Predictions of a model fitted to DFT (not simulated directly)

ML-r²SCAN+rVV10 predicts that non-crystalline Sn₀.₁₆In₀.₁₁Te₀.₃₁Se₀.₄₂ (remark: a learned potential made the glass) has an elastic modulus (E) of 23 GPa.